## TaCo4Zn2Fe in P4/mmm
ML-r2SCAN meta-GGA results
bulk modulus B<sub>0</sub>: 182 GPa

## NbBO<sub>4</sub> in P-3m1
ML-r2SCAN meta-GGA results
bulk modulus B<sub>0</sub>: 143 GPa

## Gd<sub>2</sub>TeS<sub>2</sub> in C2/m
ML-r2SCAN meta-GGA results
bulk modulus B<sub>0</sub>: 51.4 GPa

## SrCo4P2 in P1
ML-r2SCAN meta-GGA results
bulk modulus B<sub>0</sub>: 110 GPa

## Li<sub>22</sub>MgCd<sub>6</sub>Bi<sub>16</sub>B<sub>6</sub> in P-62m
ML-r2SCAN+rVV10 results
bulk modulus B<sub>0</sub>: 37.2 GPa

## BaCa<sub>2</sub>SnTe<sub>4</sub> in Cm
ML-r2SCAN meta-GGA results
bulk modulus B<sub>0</sub>: 32.0 GPa

## La<sub>2</sub>Pt<sub>3</sub>InSi<sub>4</sub> in P-4m2
ML-r2SCAN meta-GGA results
bulk modulus B<sub>0</sub>: 134 GPa

## Sr<sub>12</sub>Hf<sub>6</sub>In<sub>7</sub>Ga<sub>3</sub>Pd in P2/m
ML-r2SCAN meta-GGA results
bulk modulus B<sub>0</sub>: 36.2 GPa

## HfTa<sub>2</sub>Ni<sub>8</sub>Ga in R3m
ML-r2SCAN meta-GGA results
bulk modulus B<sub>0</sub>: 220 GPa

## Ti<sub>3</sub>NiRu<sub>2</sub>Ga<sub>3</sub> in P-62m
ML-r2SCAN meta-GGA results
bulk modulus B<sub>0</sub>: 182 GPa

## ZrFeNiAs in P2/m
ML-r2SCAN meta-GGA results
bulk modulus B<sub>0</sub>: 147 GPa

## Pd<sub>2</sub>Ni<sub>2</sub>GaSb in I-42d
ML-r2SCAN meta-GGA results
bulk modulus B<sub>0</sub>: 156 GPa